Estimates for ideal, clean interfaces

When Os (0001) in contact with Ta₂Si (101) is calculated with estimated r2SCAN+rVV10 (remark: this method has passed no lab check, and failed one on pairs that react), the ideal work of separation is 5.42 J/m².
When a tetragonal YB₄ (001)/cubic LaSn₃ (100) stack is calculated with estimated r2SCAN+rVV10, the ideal work of separation is 3.18 J/m².
We ran estimated r2SCAN+rVV10 on a tetragonal CoPt (101)/orthorhombic Ru₅Si₃ (010) stack and found that its ideal work of separation is 3.78 J/m².
When R-3c CaCO3(0001) on R-3m YOF(0001) is calculated with estimated r2SCAN+rVV10, the ideal work of separation is 0.64 J/m².
When P6/mmm YSi2(11-20) on Cmcm YGe3(001) is calculated with estimated r2SCAN+rVV10, the ideal work of separation is 1.7 J/m².
When a tetragonal YB₄ (001)/rock-salt PaN (100) stack is calculated with estimated r2SCAN+rVV10, the ideal work of separation is 3.97 J/m².
We ran estimated r2SCAN+rVV10 on a cubic SiGe (110)/orthorhombic P (010) stack and found that its ideal work of separation is 0.57 J/m².
When a tetragonal CuMnAs (100)/cubic BP (111)B stack is calculated with estimated r2SCAN+rVV10 (remark: this method failed a lab check: work of separation), the ideal work of separation is 1.84 J/m².
We ran estimated r2SCAN+rVV10 on a tetragonal CuMnAs (001)/WC-type ZrTe (10-10) stack and found that its ideal work of separation is 1.5 J/m².
We ran estimated r2SCAN+rVV10 on Pm-3m PrHg(110) on I-43d Cu15Si4(110) and found that its ideal work of separation is 2.43 J/m².
We ran estimated r2SCAN+rVV10 on a cubic TiIr₃ (110)/CsCl-type TlCl (110) stack (remark: this method failed a lab check: work of separation) and found that its ideal work of separation is 1.69 J/m².
When P-62m Pd2Si(0001) on Fd-3m PrMg2(111) is calculated with estimated r2SCAN+rVV10, the ideal work of separation is 3.06 J/m².
When I-42d AgGaTe2(110) on R-3m KErS2(10-14) is calculated with estimated r2SCAN+rVV10, the ideal work of separation is 0.46 J/m².
We ran estimated r2SCAN+rVV10 on P63/mmc Hf(0001) on P42/mnm IrO2(100) and found that its ideal work of separation is 6.58 J/m².
We ran estimated r2SCAN+rVV10 on a tetragonal PaAs₂ (001)/CsCl-type TbZn (100) stack and found that its ideal work of separation is 2.5 J/m².
When a tetragonal Zr₂Si (211)/hexagonal NbN (10-10) stack is calculated with estimated r2SCAN+rVV10, the ideal work of separation is 3.34 J/m².